Surrogate-model predictions for known or invented materials.

crystal	space group	functional	effective mass of a hole (m*_h) [mₑ]
Zn(TiO)2(SiO4)2·4H2O	#87	ML-r2SCAN+U	4.0